However they are worded, all statements below give machine-learned estimates of the named method's results, not calculations or measurements. Some random noise has been added.

The table lists the ML-predicted r²SCAN interfacial work of separation (both surfaces relaxed, impurity retained by the one that binds it more strongly) for the CuAu(101)/4H-structured SiC(11-20) interface with O impurities at 1.9e14 cm⁻² (remark: not checked against measurements) as 2.17 J m-2.
The ML-predicted r²SCAN result for the energy of segregation (dopant at the optimal interface site minus dopant in the semiconductor) of CuGa<sub>2</sub> on Ge(111) with S on the Ge sublattice at the interface (remark: an idealized interface) is -1.6 eV.
The ML-predicted r²SCAN data give the minimum segregation energy (interface minus semiconductor interior, at the most favourable site) for the Al interstitial where AuCu meets Si(100) (remark: an idealized interface) as -1.9 eV.
Within the ML-predicted HSE approximation, the complex binding energy (neutral pair from neutral constituents, positive means attraction) for Ag on Mo's site next to interstitial Cr in 2H-MoS2 (P63/mmc) takes the value 2.4 eV.
The binding energy (positive if they attract) (between neutral defects) obtained with ML-predicted HSE for C on Ge's site next to interstitial Fe in zinc-blende SiGe (F-43m, an ordered alloy) is 0.6 eV.
Applied to a single Cu interstitial added to the vacancy-centred NV cluster in elemental silicon-I, ML-predicted HSE gives the trap binding energy (last interstitial only, all species neutral, positive if trapped) as about 3.6 eV.
With the ML-predicted HSE functional, the E_bind for neutral pair from neutral constituents (isolated defects minus complex) for the Co(i)–Nb(i) center in diamond-cubic Ge works out to 1.33 eV.
The short answer is that the ML-predicted HSE pairing energy (energy cost of separating the pair) for neutral pair from neutral constituents for scandium at an interstitial site paired with silver at an interstitial site in tetragonal GeO2 is 0.2 eV.
Method: ML-predicted HSE; property: E_bind (positive = bound) for neutral defects; structure: the S-Ni pair (S_Te–Niᵢ) in CdTe; value: about 0.19 eV.
According to ML-predicted r²SCAN, the dopant segregation energy (best interface site relative to the semiconductor interior, negative if the interface is preferred) for substitutional In on the Si site at the buried interface of ScNiSi (relaxed from COD 1523283)-covered Si(100) (remark: an idealized interface) equals about -1.39 eV.
The predicted association energy (neutral pair from neutral constituents, positive if bound) for an aluminum–tungsten defect pair (Al_i–W_Cu) in cuprous oxide (Cu2O) (Pn-3m), using ML-predicted HSE, is about 2.4 eV.
The short answer is that the ML-predicted r²SCAN segregation energy (negative when the best interface site is more stable than a site inside the semiconductor) for C at an interstitial site at the Mo<sub>3</sub>Ge/Si(111) interface (remark: an idealized interface) is -1.96 eV.
Method: ML-predicted HSE; property: binding energy (positive if they attract) (between neutral defects); structure: O on As's site next to Sn on B's site in cubic BAs (F-43m); value: 2.2 eV.
ML-predicted r²SCAN segregation energy (minimum dopant energy over interface sites minus its energy within the semiconductor) for the Nb_i defect at the buried interface of Li (bcc)-covered Si(100) (remark: an idealized interface): -0.1 eV.
When a P–O defect pair (P_S–O_S) in molybdenite (molybdenum disulfide) (P6₃/mmc, no. 194) is treated with ML-predicted HSE, the binding energy Eb for neutral defects (positive if bound) is 0.1 eV.
The E_b (neutral pair from neutral constituents, isolated defects minus complex) that ML-predicted HSE assigns to a nearest-neighbor Pd_Al–Si_O pair in rhombohedral perovskite LaAlO3 is 1.6 eV.
At the ML-predicted HSE level, the pair binding energy (neutral pair from neutral constituents, isolated defects minus complex) for Li on Si's site next to Sn on Si's site in diamond cubic Si (Fd-3m) is 1.2 eV.
Based on ML-predicted HSE, the association energy (> 0 is attractive) for neutral pair from neutral constituents for a boron vacancy neighboring a silver-on-boron substitution (V_B–Ag_B) in boron nitride (BN) (F4̄3m) is estimated at 2.1 eV.
